Within ML-r2SCAN, Th3Ir2Pd2Sb4 (P4mm) is found to have a free-carrier plasma frequency of 2.4 eV.
SrLi2Ni3B2Pt (C2/m) was studied in ML-r2SCAN, where its free-carrier plasma frequency equals 3.4 eV.
BaAg9Zn2 (I4_1/amd) was studied in ML-r2SCAN, where its free-carrier plasma frequency equals 4.2 eV.
YSc3Zn4 (P4/mmm) was studied in ML-r2SCAN, where its free-carrier plasma frequency equals 4.0 eV.